Values estimated by a neural network for materials that may not exist (not first-principles results).

Formula & Symmetry & Method & Remark & Maximum spin moment within an atomic sphere [μB] \\
\hline
Co2TiS3 & P2_1/m & ML-r2SCAN+rVV10 & - & 1.70 \\
La21Mn8Ca7N12 & Fm-3m & ML-r2SCAN & - & 3.19 \\
MgMn2(SO4)2F2 & P-1 & ML-r2SCAN+U & - & 4.23 \\
YFeAsO6 & P-1 & ML-r2SCAN+U & - & 3.59 \\
KRuCl6 & R-3m & ML-r2SCAN+rVV10 & - & 1.71 \\
Li3Ti2Fe13CN12 & P3m1 & ML-r2SCAN & - & 2.75 \\
Ti3CoAl2C & Fd-3m & ML-r2SCAN & - & 0.47 \\
RbCu(SeO4)(OH) & P2_1/c & ML-r2SCAN+U & - & 0.70 \\
LaYMn & Cm & ML-r2SCAN & - & 3.81 \\
V3Cr2Al & P4/mmm & ML-r2SCAN & - & 1.70 \\
HgTiMoO6 & Pbcn & ML-r2SCAN & - & 0.61 \\
Ag2GaSe2Ru & Cc & ML-r2SCAN & - & 0.46 \\
Pr2Fe6Ge3 & P-62m & ML-r2SCAN & 4f moments left out & 2.87 \\
MgCrV(AsO4)2F2 & P-1 & ML-r2SCAN+U & - & 2.41 \\
Li2EuGeSeS3 & Cm & ML-r2SCAN & - & 6.77 \\
NiGa2V3O8 & C2/m & ML-r2SCAN+U & - & 1.74 \\
Zr3Co7Cu2 & R-3m & ML-r2SCAN & - & 1.68 \\
Hf2Ta2Ni2B3 & P-1 & ML-r2SCAN & - & 0.36 \\
CrHfTaO6 & P4_2nm & ML-r2SCAN+U & - & 2.43 \\
Ba3MnTcMo3O14 & P2 & ML-r2SCAN & - & 4.07 \\
MnMo(SO4)2 & C2/m & ML-r2SCAN+U & - & 4.19 \\
RhMnPd6 & P-6m2 & ML-r2SCAN & - & 4.18 \\
Hf2VGa & P4/mmm & ML-r2SCAN & - & 1.91 \\
Ti5N2Ir & I4/mmm & ML-r2SCAN & - & 0.32 \\